Estimated by a model fitted to DFT

P42/mnm RuO2(110) on F-43m CdTe(100) was studied in surrogate r2SCAN+rVV10 (remark: this method failed a lab check: work of separation), where its work of separation equals 0.86 J/m².

Within surrogate r2SCAN+rVV10, Pm-3m CoGa(110) on F-43m ZnTe(110) (remark: this method failed a lab check: work of separation) is found to have a work of separation of 1.02 J/m².

Within surrogate r2SCAN+rVV10, orthorhombic CoGe<sub>2</sub>(110) grown on face-centered cubic Al(111) is found to have a work of separation of 2.61 J/m².

Within surrogate r2SCAN+rVV10, Cmc21 K2Se3(010) on Fm-3m KBr(100) is found to have a work of separation of 0.29 J/m².

Cu3Au-type HfIr<sub>3</sub>(111) grown on face-centered cubic Pt(111) was studied in surrogate r2SCAN+rVV10, where its work of separation equals 5.4 J/m².

P213 PdGa(110) on R3m NiS(11-20) was studied in surrogate r2SCAN+rVV10, where its work of separation equals 1.47 J/m².

monoclinic Nb<sub>2</sub>Se(100) grown on hexagonal MoC(10-10) was studied in surrogate r2SCAN+rVV10, where its work of separation equals 2.81 J/m².

Within surrogate r2SCAN+rVV10, orthorhombic Sn<sub>2</sub>S<sub>3</sub>(101) grown on orthorhombic LaGaO<sub>3</sub>(100) is found to have a work of separation of 0.32 J/m².

Within surrogate r2SCAN+rVV10, NaCl-type PaAs(100) grown on orthorhombic CoGe<sub>2</sub>(110) is found to have a work of separation of 2.76 J/m².

Within surrogate r2SCAN+rVV10, cubic Ti<sub>2</sub>C(100) grown on cubic HfPdSn(100) (remark: this method failed a lab check: work of separation) is found to have a work of separation of 3.03 J/m².

Within surrogate r2SCAN+rVV10, hexagonal TaB<sub>2</sub>(0001) grown on hexagonal Cr<sub>2</sub>AlC(0001) is found to have a work of separation of 5.97 J/m².

Pm-3m TiRu(110) on P21/m HfS3(001) was studied in surrogate r2SCAN+rVV10 (remark: this method failed a lab check: work of separation), where its work of separation equals 2.27 J/m².

Within surrogate r2SCAN+rVV10, orthorhombic Ag<sub>3</sub>Sn(100) grown on tetragonal Ta<sub>2</sub>Si(112) is found to have a work of separation of 2.51 J/m².

Within surrogate r2SCAN+rVV10, B2 PrHg(111) grown on trigonal SrMg<sub>2</sub>N<sub>2</sub>(0001) (remark: this method failed a lab check: work of separation) is found to have a work of separation of 1.34 J/m².

Within surrogate r2SCAN+rVV10, orthorhombic Nb<sub>2</sub>C(201) grown on rhombohedral RbNdO<sub>2</sub>(0001) (remark: this method failed a lab check: work of separation) is found to have a work of separation of 0.53 J/m².

Within surrogate r2SCAN+rVV10, rhombohedral Ba<sub>3</sub>As<sub>2</sub>O<sub>8</sub>(01-12) grown on cubic MgAl<sub>2</sub>O<sub>4</sub>(100) is found to have a work of separation of 1.22 J/m².

Within surrogate r2SCAN+rVV10, Fm-3m ZrN(100) on P41212 SiO2(001) (remark: this method failed a lab check: work of separation) is found to have a work of separation of 1.97 J/m².

Within surrogate r2SCAN+rVV10, 3C-Ag(100) grown on tetragonal AlInP<sub>2</sub>(001) [zincblende (100)] (remark: this method failed a lab check: work of separation) is found to have a work of separation of 1.25 J/m².

cubic LaSe(100) grown on orthorhombic ZnCl<sub>2</sub>(010) was studied in surrogate r2SCAN+rVV10 (remark: this method failed a lab check: work of separation), where its work of separation equals 1.21 J/m².

Within surrogate r2SCAN+rVV10, body-centered cubic K(100) grown on rhombohedral Bi<sub>2</sub>Te<sub>2</sub>Se(0001) (remark: this method failed a lab check: work of separation) is found to have a work of separation of 0.63 J/m².

Within surrogate r2SCAN+rVV10, cubic Ta<sub>3</sub>Al<sub>2</sub>C(110) grown on cubic MgTe<sub>2</sub>(110) (remark: this method failed a lab check: work of separation) is found to have a work of separation of 2.35 J/m².

Pm-3m TiRe(100) on P42/ncm AuI(001) was studied in surrogate r2SCAN+rVV10 (remark: this method failed a lab check: work of separation), where its work of separation equals 1.5 J/m².

Within surrogate r2SCAN+rVV10, MAX-phase Ti<sub>2</sub>GaN(0001) grown on CrSi2-type TaGe<sub>2</sub>(0001) is found to have a work of separation of 5.46 J/m².

Within surrogate r2SCAN+rVV10, cubic LaSe(100) grown on FeSi-type PdGa(100) is found to have a work of separation of 1.6 J/m².